ML estimates for materials that may not exist (not first-principles results):

formula; symmetry; functional; Frohlich coupling strength for holes
Sm2CrO6; I-42m; ML-DFT-r2SCAN; 6